Surrogate-model predictions

compound	space group	system	method	remark	result
2H-WS2	P63/mmc	Br substituting for S next to a S vacancy	surrogate HSE06	shallow levels aren't counted	ε(0/-1) referenced to the valence band edge 1.51 eV
m-ZrO2	-	Si replacing a Zr atom beside Ge at a Zr site	ML-predicted HSE06	shallow levels aren't counted	transition level for -3/-4 relative to the VBM 5.2 eV
tetragonal GeO2	-	Si on the O sublattice adjacent to the Mg-on-Ge substitution	surrogate HSE06	-	binding energy associated with Mg_Ge(-2) + Si_O(-1) → Mg_Ge–Si_O(-3) -0.99 eV
YOF	R-3m	interstitial Mn atoms in charge state +3, rhombohedral	ML-predicted HSE06	-	hopping barrier for long-range diffusion 1.76 eV
hexagonal La2O3	-	nearest-neighbour configuration of the Cl_i defect and the B_La substitutional defect	estimated HSE06	shallow levels aren't counted	transition level below conduction band (+1/0) 2.9 eV
cubic Sc2O3	Ia-3	C at a site normally held by Sc in the first coordination shell of the As-on-Sc substitution	ML-estimated HSE06	shallow levels aren't counted	transition level above valence band (-1/-3) 4.52 eV
germanium	-	K on Ge's site next to interstitial Cr	ML-predicted HSE06	-	complex binding energy, K_Ge(0) + Cr_i(+1) → K_Ge–Cr_i(+1) 1.37 eV
polar orthorhombic HfO2	-	I substituting for O next to interstitial Fe	estimated HSE06	-	reaction energy gain for I_O(+1) + Fe_i(+1) → I_O–Fe_i(+2) 0.07 eV
β-Ga2O3	-	interstitial F and P at a site normally held by Ga side by side	ML-estimated HSE06	shallow levels aren't counted	ε(+1/-1) referenced to the valence band edge 3.91 eV
bulk 2H-MoS2	-	S vacancy beside In on the Mo site	surrogate HSE06	-	binding energy for E_F pinned at the conduction band's bottom -0.04 eV
β-Si3N4	-	Sc on Si's site next to Zr on Si's site	estimated HSE06	-	charge-conserving binding energy for Sc_Si(+1) + Zr_Si(0) → Sc_Si–Zr_Si(+1) 0.34 eV
garnet Y3Al5O12	-	Hf atom at an interstitial site, q = +2	estimated r2SCAN	-	hopping barrier for long-range diffusion 1.36 eV
hexagonal GaN	-	nearest-neighbour configuration of one Hf atom in place of a host Ga atom and interstitial N	ML-predicted HSE06	-	energy lowering upon pairing, Hf_Ga(+1) + N_i(+1) → Hf_Ga–N_i(+2) -0.49 eV
HfZrO4	Pc	nearest-neighbour configuration of a vacancy on the Zr sublattice and Zn occupying one Hf site, an ordered alloy	ML-predicted HSE06	shallow levels aren't counted	-4/-6 level relative to the VBM 2.35 eV
diamond cubic Si	Fd-3m	substitutional Pd on the Si site with O at an interstitial site as its nearest neighbour	ML-HSE06	-	neutral binding energy 0.57 eV
zinc-blende GaP	-	complex of Ca at a Ga site and substitutional Mo on the Ga sublattice	estimated HSE06	-	binding energy in the neutral charge state 1.62 eV
BeO	P63mc	interstitially diffusing Ti with charge +1, wurtzite	ML-estimated r2SCAN	-	migration enthalpy 1.47 eV
zinc-blende CdTe	F-43m	complex of a single Ni interstitial and a single P atom replacing Cd at nearest-neighbour separation	ML-HSE06	shallow levels aren't counted	E(+1/-1) − E_VBM 1.21 eV
InGaZnO4	P2/m	Sn-on-Ga substitution paired with B substituting for In at nearest-neighbour distance, an ordered alloy	ML-HSE06	shallow levels aren't counted	transition level above valence band (+2/+1) 0.02 eV
α-Al2O3	-	C substituting for O next to Sn replacing an Al atom	ML-predicted HSE06	-	binding energy of the pair in charge state +7 -3.04 eV
bixbyite In2O3	-	In_O-Mn_i complex	estimated HSE06	shallow levels aren't counted	charge transition level (+7/+5) below the conduction band minimum 1.87 eV
zinc-blende ZnS	-	Ti(i), q = +2	ML-r2SCAN	-	hopping barrier for long-range diffusion 1.12 eV
bulk 2H-WSe2	-	O occupying one Se site next to a single Li atom replacing W	ML-predicted HSE06	shallow levels aren't counted	ε(-2/-3) above the valence band maximum 1.14 eV
4H-SiC	P63mc	substitutional chlorine on the carbon sublattice next to sulfur on the silicon site	ML-estimated HSE06	-	binding energy for Cl_C(+1) + S_Si(+1) → Cl_C–S_Si(+2) 1.96 eV